At the ML-r²SCAN on a learned potential's paths level, vacancy-mediated B self-diffusion in FeZrB₄ [Cmmm, No. 65] (path: the easiest) shows a migration barrier of 1.18 eV. According to ML-r²SCAN on a learned potential's paths, vacancy-mediated O self-diffusion in Ge₇ZrO₁₆ [I4̄m2, No. 119] (ion charge: -2, path: the easiest) has a migration barrier of 0.88 eV. According to ML-HSE06 on a learned potential's paths, Ga migration by the vacancy mechanism in PdGaAlO5 [Pnnm] (charge: 3, path: the easiest) has a migration barrier of 1.65 eV. According to ML-r²SCAN+rVV10 on a learned potential's paths, vacancy-mediated F self-diffusion in Ba₂Li₂KF₇ [I4/mmm, No. 139] (ion charge: -1, path: the easiest) has a migration barrier of 0.22 eV. According to ML-r²SCAN on a learned potential's paths, Si migration by the vacancy mechanism in MnSi3 [P-4m2] (path: the easiest) has a migration barrier of 0.52 eV. At the ML-HSE06 on a learned potential's paths level, Hf migration by the vacancy mechanism in Cd2Hf3O8 [C2/m] (charge: 2, path: the easiest) shows a migration barrier of 2.09 eV. At the ML-HSE06 on a learned potential's paths level, Be migration by the vacancy mechanism in Li2BeO2 [P2] (charge: -1, path: the easiest) shows a migration barrier of 1.16 eV. According to ML-HSE06 on a learned potential's paths, O migration by the vacancy mechanism in NaTlSO4 [P31c] (charge: -2, path: the easiest) has a migration barrier of 0.33 eV. According to ML-r²SCAN on a learned potential's paths, K migration by the vacancy mechanism in K3Sr4Zn8Sb9O36 [P-1] (charge: 2, path: the easiest) has a migration barrier of 1.53 eV. According to ML-HSE06 on a learned potential's paths, vacancy-mediated Mg self-diffusion in PdMg₆O₈ [Fm3̄m, No. 225] (ion charge: 2, path: the easiest) has a migration barrier of 0.87 eV. At the ML-r²SCAN on a learned potential's paths level, vacancy-mediated Sb self-diffusion in Ca₂BaSbP [P4mm, No. 99] (path: the easiest) shows a migration barrier of 1.42 eV. According to ML-r²SCAN on a learned potential's paths, vacancy-mediated O self-diffusion in rock-salt beryllium oxide (ion charge: -2, path: the easiest) has a migration barrier of 2.15 eV. According to ML-r²SCAN+rVV10 on a learned potential's paths, S migration by the vacancy mechanism in Li2Mo3S4 [R-3] (charge: -2, path: the easiest) has a migration barrier of 1.39 eV. According to ML-HSE06 on a learned potential's paths, vacancy-mediated Ba self-diffusion in ZnBa₂O₃ [R3̄c, No. 167] (ion charge: 2, path: the easiest) has a migration barrier of 1.27 eV. According to ML-r²SCAN on a learned potential's paths, Ti migration by the interstitial mechanism in ZrCoTi2B [P4/mmm] (path: the easiest) has a migration barrier of 0.68 eV. According to ML-HSE06 on a learned potential's paths, O migration by the vacancy mechanism in Al2Mn2O7 [Fd-3m] (charge: -2, path: the easiest) has a migration barrier of 0.84 eV. At the ML-r²SCAN on a learned potential's paths level, Pt interstitial migration in Pt₄Pd₃Fe₂ [C2/m, No. 12] (path: the easiest) shows a migration barrier of 0.64 eV. According to ML-r²SCAN on a learned potential's paths, H interstitial migration in C₃₀H₃₄O₈ [C2, No. 5] (ion charge: 2, path: the easiest) has a migration barrier of 0.53 eV. According to ML-HSE06 on a learned potential's paths, P interstitial migration in RaBePO₄F [Cc, No. 9] (ion charge: 2, path: the easiest) has a migration barrier of 0.94 eV. At the ML-r²SCAN on a learned potential's paths level, Br migration by the interstitial mechanism in Tb5O4(SeO3)2Br3 [C2/m] (charge: -1, path: the easiest) shows a migration barrier of 0.63 eV. According to ML-r²SCAN on a learned potential's paths, vacancy-mediated Te self-diffusion in Al₄LiCsSb₂Te₄ [P1, No. 1] (ion charge: -2, path: the easiest) has a migration barrier of 1.12 eV. According to ML-r²SCAN+rVV10 on a learned potential's paths, vacancy-mediated Cu self-diffusion in Cu₂In₁₃Cd₉LaSb₄Se₂₇ [P1̄, No. 2] (ion charge: 1, path: the easiest) has a migration barrier of 1.27 eV. According to ML-HSE06 on a learned potential's paths, vacancy-mediated La self-diffusion in pyrochlore lanthanum stannate (ion charge: 3, path: the easiest) has a migration barrier of 2.82 eV. According to ML-r²SCAN on a learned potential's paths, vacancy-mediated Ge self-diffusion in MoGe [I4₁/amd, No. 141] (path: the easiest) has a migration barrier of 0.52 eV.